At the ML-r2SCAN level, the (101) surface of silver manganese vanadium sulfide (Ag₂MnV₃S₈) [#123] shows an electron work function of 5.29 eV.

At the ML-r²SCAN with hybrid band edges level, the CaO₀.₇₃Nd₀.₁₈/4H-SiC insulator-semiconductor interface (remark: a learned potential made the glass; this method failed a lab check; 4f levels left out) shows a conduction band discontinuity (Ca₁O₀.₇₃Nd₀.₁₈ minus 4H-SiC) of -0.78 eV.

At the ML-r²SCAN+rVV10 level, amorphous Ti42C20N23H15 at 2.905 g/cm³ (remark: a learned potential made the glass) shows an E of 322 GPa.

At the ML-r2SCAN level, the Rh–Mo antisite pair in Mo-Rh compound Mo₃Rh [#59] (charge: 0) shows an antisite pair formation energy (nearby sites) of 0.72 eV.

At the ML-r²SCAN with hybrid band edges level, the Sr₀.₆B₀.₄O₀.₇₃N₀.₃₁/Ge insulator-semiconductor interface (remark: a learned potential made the glass; this method failed a lab check) shows a conduction band discontinuity (Sr₀.₆B₀.₄O₀.₇₃N₀.₃₁ minus Ge) of 2.03 eV.

According to ML-r2SCAN, potassium radium tantalum oxide (K₂RaTa₂O₇) [#139] (remark: without LO-TO splitting) has a highest Γ-point phonon frequency of 752 cm⁻¹.

At the ML-r2SCAN level, Ni2B on Si(110) shows an interface energy of 0.29 J/m^2.

According to ML-r2SCAN, ReO₃/H-terminated diamond(001) has an interface energy of 0.30 J/m^2.